| Compound | Symmetry | Theory | Predicted band gap [eV] |
|---|---|---|---|
| Pb3ScMo4O15N | P1 | ML-HSE06 | 3.55 |
| AcIn3O6 | Pnma | ML-HSE06 | 2.95 |
| C₃₄H₂₄Cl₂O₆ | P1̄ | ML-HSE06 | 2.86 |
| V₁₀TiMg₂F₅₂ | Pmmn | ML-HSE06 | 2.64 |
| Ba2Ca(BO3)2 | C2/m | ML-GW (G₀W₀@r²SCAN) | 7.01 |
| Ga₂CaO₄ | C2 | ML-HSE06 | 4.69 |
| Hf₃GeO₈ | P4/nbm | ML-G0W0 with spin-orbit coupling | 6.65 |
| HgBa₂O₂Cl₂ | C2/m | ML-HSE06 | 4.87 |